Q: What does ML-DFT-HSE06 give for tetragonal LiCdZr₂F₁₁ (I4/m, no. 87)?
A: The predicted band gap with spin-orbit coupling is 8.20 eV.

Q: What does ML-DFT-r2SCAN give for Mg2Sc2Rh3 (R-3m)?
A: The rms Fermi velocity is 4.97 ×10⁵ m/s.

Q: What does ML-DFT-r2SCAN give for Ti2Cr3Bi (R-3m)?
A: The bulk over shear modulus is 2.17.

Q: What does ML-DD-r²SCANH with spin-orbit coupling give for tetragonal Na₂SrV₄O₁₂ (P4/nbm, no. 125)?
A: The excess of the least direct gap over the band gap by DD-r2SCANH is 0.011 eV.

Task: estimate the ML-DFT-r2SCAN result for cubic Zr₁₀ScCoMo (F4̄3m, no. 216).
Answer: largest atomic moment 1.22 μB

Task: estimate the ML-DFT-r2SCAN result for orthorhombic Ba₉As₂Se₆ (Cmcm, no. 63) (for T = 300 K).
Answer: median lifetime (heat carriers) 9.1 ps

Task: estimate the ML-r²SCAN+rVV10 with HSE06 band edges result for trigonal Sm₂O₂S (011̄1) with a hexagonal MoSe₂ (0001) overlayer (remark: 4f levels left out).
Answer: conduction offset (film less substrate) -1.94 eV

Q: What does ML-DFT-r2SCAN give for orthorhombic V₆CrFe (Cmmm, no. 65)?
A: The least unscreened plasma energy over polarisations is 4.72 eV.